# ML estimates for known or invented materials

* Y2ScIn15N18 (Pna2_1, no. 33): ML-r²SCAN formation energy -0.4 eV per atom
* Ba2RhN (P4/mmm, no. 123): ML-r2SCAN+rVV10 shear modulus 19 GPa
* ZnGeP2 (ZGP) (Pna2_1, no. 33), P vacancy: ML-HSE (remark: further charges may be stable) transition level above valence band (+1/0) 0.5 eV
* crystalline V3Al on Al2O3: ML-r²SCAN (remark: a learned potential made the glass; this method failed a lab check) effective work function 3.9 eV
* Cu(Au) alloy at 800 K: ML-r²SCAN free energy of segregation to grain boundaries -0.3 eV
* Si0.7P0.3O2.15 on an InP substrate: ML-r2SCAN with hybrid band edges (remark: a learned potential made the glass; this method failed a lab check) electron barrier 4.5 eV
* Hf4Co3Cu (Pmm2, no. 25): ML-r²SCAN predicted band gap 0.0 eV
* ScRhGeF (P4/mmm): ML-r²SCAN bulk modulus 133 GPa
* Mg2Ge2Zn15 (R-3m): ML-r²SCAN predicted band gap 0.0 eV
* La2BiV3O12 (R-3m, no. 166): ML-HSE predicted band gap 3.9 eV
* AgP15 (P-1), C on P's site: ML-r2SCAN+rVV10 with HSE06 band edges (remark: further charges may be stable) transition level above valence band (0/-1) 0.6 eV
* ordered CdTe0.75Se0.25 (P-4m2, no. 115), (114) face, from the bulk band edges: ML-HSE ionization potential 5.8 eV